Estimated by a model fitted to DFT

* 4H-SiC, O on C's site next to interstitial Na: ML-HSE06 (remark: shallow levels aren't counted) +2/+1 level, VBM-referenced 1.36 eV
* hexagonal La2O3 (space group P-3m1), Y occupying one La site and substitutional C on the O site on neighbouring sites: ML-estimated HSE06 (remark: shallow levels aren't counted) ε(+4/+2) − E_V 2.91 eV
* polar orthorhombic HfO2 (space group Pca21), 1NN complex of K at a site normally held by Hf with a single F atom replacing O: ML-HSE06 fixed-charge binding energy for F_O(+1) + K_Hf(-1) → F_O–K_Hf(0) 0.95 eV
* bulk 2H-MoS2, first-neighbour pair formed by the Cu-on-Mo substitution and one Nb atom in place of a host Mo atom: ML-predicted HSE06 (remark: shallow levels aren't counted) E(0/-1) − E_VBM 0.21 eV
* c-BN, one Li atom in place of a host B atom adjacent to the Ge-on-B substitution: estimated HSE06 (remark: shallow levels aren't counted) +1/0 level relative to the VBM 0.62 eV
* zinc-blende GaAs, Na on the Ga site next to an O interstitial: ML-estimated HSE06 binding energy associated with Na_Ga(-1) + O_i(0) → Na_Ga–O_i(-1) 0.48 eV
* monoclinic ZrO2, substitutional O on the Zr sublattice paired with a Zn atom occupying a Zr site: ML-HSE06 (remark: shallow levels aren't counted) transition level for -3/-4 relative to the VBM 3.66 eV
* α-Al2O3, interstitial Li in the first coordination shell of the N-on-O substitution: ML-HSE06 stabilization energy of the pair in N_O(+1) + Li_i(+1) → N_O–Li_i(+2) -0.17 eV